# Values estimated by a neural network for possibly hypothetical materials

| crystal | space group | theory | remark | predicted minimum direct band gap [eV] |
|---|---|---|---|---|
| Ba₂TiS₈O₂₈ | P2₁/c, monoclinic | ML-HSE06 | - | 3.80 |
| AgNaZnGeTe4 | I-4 | ML-r²SCANh | - | 1.28 |
| Ca₂LaAsO₆ | R3, rhombohedral | ML-r²SCAN | - | 4.36 |
| Tl₂SiBr₂Cl₄ | C2/m, monoclinic | ML-HSE06 | - | 4.14 |
| Dy₂CuGe₄O₁₂ | P1̄, triclinic | ML-r²SCAN | 4f levels left out | 2.16 |
| Mg₄MnTe₅ | I4, tetragonal | ML-r²SCAN+rVV10 | - | 1.89 |
| VMoO3 | R3c | ML-r²SCAN+U | - | 1.62 |
| Sr₇La₂O₁₀ | R3̄m, rhombohedral | ML-HSE06 | - | 4.88 |
| Rb3GeF7 | P4/mbm | ML-r²SCAN+rVV10 | - | 5.53 |
| ordered Mg₀.₇₅Zn₀.₂₅Br₂ | R3̄m, rhombohedral | ML-HSE06 | - | 4.58 |
| RuPtO₄ | P4̄2₁m, tetragonal | ML-r²SCAN+rVV10 | - | 0.34 |
| La3Sc2AlO9 | P-1 | ML-PBEsol | - | 3.93 |
| C₂₄H₂₆N₄S₂ | P1̄, triclinic | ML-r²SCAN+rVV10 | - | 2.42 |
| LiMn₂P₅O₁₆ | Pc, monoclinic | ML-HSE06 | - | 2.99 |
| C₅H₆ClTaO₅ | P1̄, triclinic | ML-HSE06 | - | 4.32 |
| TeO3 | P4/nmm | ML-GW (G₀W₀@r²SCAN) | - | 2.85 |